# Neural-network predictions for known or invented materials

Task: estimate the ML-DFT (r2SCAN) result for Ti₂C (dititanium carbide) (space group No. 162).
Answer: mass per unit volume 4.6 g/cm³